Estimates, from a fitted model

compound | ML-estimated volume per atom [Å³]
K2TiCu2Se4, 24
NaGe₂AsO₆, 13.1
Dy₂Si₃Ni₇, 13.8
Eu₃CsF₁₀, 15.8
CuAs₂H₁₂N₂O₈F₂, 9.5
GaH₂C₂NClF₃, 13.3
GeW, 15.2
KBi₀.₂₅Y₀.₇₅O₂, 16.7